Properties predicted by machine learning

We ran ML-r2SCAN meta-GGA on Ba2AlZn6Hg2SbTe13 (Cmc21) and found that its r²SCAN energy gap without spin-orbit interaction is 1.10 eV.